Machine-learning estimates, not calculations

[surrogate r²SCAN+rVV10] hexagonal YGa2(0001) on tetragonal K2PtCl4(001) (remark: this method failed a lab check: work of separation): ideal work of separation (W_sep) = 2.33 J/m^2
[surrogate r²SCAN+rVV10] I4/mcm Mo5Si3(101) on R-3 NaBiO3(0001) (remark: this method failed a lab check: work of separation): ideal work of separation (W_sep) = 4.87 J/m^2
[surrogate r²SCAN+rVV10] Fm-3m BaSe(100) on P42/m PdS(001): ideal work of separation (W_sep) = 0.94 J/m^2
[surrogate r²SCAN+rVV10] trigonal Sc2C(01-11) on face-centered cubic Th(100): ideal work of separation (W_sep) = 1.97 J/m^2
[surrogate r²SCAN+rVV10] orthorhombic La2TiO5(100) on ReO3-type ScF3(110): ideal work of separation (W_sep) = 1.9 J/m^2
[surrogate r²SCAN+rVV10] tetragonal Hf2Si(001) on rhombohedral Th3N4(0001) (remark: this method failed a lab check: work of separation): ideal work of separation (W_sep) = 2.94 J/m^2
[surrogate r²SCAN+rVV10] tetragonal Zr3GeO8(001) on tetragonal BaWO4(001): ideal work of separation (W_sep) = 0.88 J/m^2
[surrogate r²SCAN+rVV10] CsCl-type HoRh(110) on 3C-Ag(111): ideal work of separation (W_sep) = 2.2 J/m^2
[surrogate r²SCAN+rVV10] hexagonal Ti(0001) on half-Heusler DyNiSb(110) (remark: this method failed a lab check: work of separation): ideal work of separation (W_sep) = 3.08 J/m^2
[surrogate r²SCAN+rVV10] rock-salt NbN(100) on orthorhombic K2Se3(110) (remark: this method failed a lab check: work of separation): ideal work of separation (W_sep) = 0.67 J/m^2
[surrogate r²SCAN+rVV10] I4/mmm WSi2(110) on P63/mmc Ru(0001): ideal work of separation (W_sep) = 5.46 J/m^2
[surrogate r²SCAN+rVV10] wolframite-type ZnWO4(010) on cubic PbSe(100): ideal work of separation (W_sep) = 0.48 J/m^2
[surrogate r²SCAN+rVV10] orthorhombic CaTiO3(010) on rhombohedral LaAlO3(01-12): ideal work of separation (W_sep) = 2.22 J/m^2
[surrogate r²SCAN+rVV10] MgCu2-type ZrW2(100) on cubic Nb3Sn(100): ideal work of separation (W_sep) = 5.64 J/m^2
[surrogate r²SCAN+rVV10] CsCl-type HoRh(100) on tetragonal MnAl(001): ideal work of separation (W_sep) = 4.1 J/m^2
[surrogate r²SCAN+rVV10] TiN(001)/TiO2(001) (brookite structure) (remark: this method failed a lab check: a work of adhesion's change between two substrates): separation work = 1.41 J/m^2